Calculated results with some random noise added

Q: What does approximate r2SCAN give for Mn atom at an interstitial site carrying total charge +1 in GaSb (zinc-blende, unpaired electrons: 4)?
A: The migration barrier (in all three dimensions) is 0.04 eV.

Task: estimate the approximate r2SCAN result for interstitial Li, q = +1 in TiO2 (rutile) (remark: The lowest form's or the saddle's largest moves, in the smaller cell and then in HSE06, add up to over 0.8 Å, so HSE06's value is less sure).
Answer: rate-limiting migration barrier (along [0 0 1]) 0.28 eV

Q: What does approximate r2SCAN give for migration of interstitial Mn in SiC [F-43m] (3C, charge +2, unpaired electrons: 5)?
A: The migration barrier (in all three dimensions) is 2.77 eV.

Task: estimate the approximate r2SCAN result for interstitial Ti atoms in charge state +2 in bulk 2H-WSe2 (unpaired electrons: 2) (remark: r2SCAN's barrier changed by -0.13 eV from the smaller supercell to the larger, so it may not be converged in the cell's size).
Answer: long-range migration barrier (within the (0 0 1) plane) 1.06 eV